Estimates for ideal, clean interfaces

{"compound": "NaBr (100) (Fm-3m) deposited on TiCoSb (100) (F-43m)", "method": "estimated r2SCAN+rVV10", "ideal work of separation [J/m^2]": 0.8}
{"compound": "P213 RuSi(110) on P42/mnm Bi2MgO6(110)", "method": "estimated r2SCAN+rVV10", "ideal work of separation [J/m^2]": 4.9}
{"compound": "Cu (001)/W-terminated WC (0001) stack", "method": "estimated r2SCAN+rVV10", "remark": "this method has passed no lab check, and failed one on pairs that react", "ideal work of separation [J/m^2]": 4.5}
{"compound": "Co (0001) (P6_3/mmc) deposited on PbS (110) (Fm-3m)", "method": "estimated r2SCAN+rVV10", "remark": "this method failed a lab check: work of separation", "ideal work of separation [J/m^2]": 1.7}
{"compound": "NiS (11-20) (R3m) deposited on HfRu (110) (Pm-3m)", "method": "estimated r2SCAN+rVV10", "ideal work of separation [J/m^2]": 3.1}
{"compound": "Os (10-10) (P6_3/mmc) deposited on In (101) (I4/mmm)", "method": "estimated r2SCAN+rVV10", "ideal work of separation [J/m^2]": 3.1}
{"compound": "GeSe (001) (Pnma) deposited on LaGaO3 (100) (Pnma)", "method": "estimated r2SCAN+rVV10", "ideal work of separation [J/m^2]": 0.4}
{"compound": "WSi2 (001) (I4/mmm) deposited on YPt2 (111) (Fd-3m)", "method": "estimated r2SCAN+rVV10", "ideal work of separation [J/m^2]": 3.9}
{"compound": "Ir (111)/WO2 (100) stack", "method": "estimated r2SCAN+rVV10", "remark": "this method has passed no lab check, and failed one on pairs that react", "ideal work of separation [J/m^2]": 2}
{"compound": "Rh(001) on YB2(10−11) (aluminium diboride structure)", "method": "estimated r2SCAN+rVV10", "remark": "this method has passed no lab check, and failed one on pairs that react", "ideal work of separation [J/m^2]": 4.4}
{"compound": "P6/mmm NbB2(10-11) on Pa-3 PtAs2(110)", "method": "estimated r2SCAN+rVV10", "remark": "this method failed a lab check: work of separation", "ideal work of separation [J/m^2]": 2.2}
{"compound": "I4/mmm TiH2(101) on P6/mmm MgB2(10-11)", "method": "estimated r2SCAN+rVV10", "ideal work of separation [J/m^2]": 2.3}